ML-r²SCAN+rVV10 predicts that LaHSO (R-3m) has a bulk modulus of 58 GPa.

ML-r²SCAN gives SrTh2H6 (No. 42) a bulk modulus of 72 GPa.

ML-r²SCAN predicts that ZnAl2Sn2O8 (No. 142) has a bulk modulus of 178 GPa.

ML-r²SCAN+rVV10 gives HfTiN2 (No. 123) a bulk modulus of 287 GPa.

ML-r²SCAN+rVV10 predicts that C8H14SNO (No. 4) has a bulk modulus of 11.5 GPa.

ML-r²SCAN predicts that Cd24Zn7WN32 (No. 8) has a bulk modulus of 112 GPa.

ML-r²SCAN gives Hf4Ti4Nb3Al3 (R-3m) a bulk modulus of 123 GPa.

ML-r²SCAN+rVV10 predicts that NaMgPbSiAg6 (No. 11) has a bulk modulus of 68 GPa.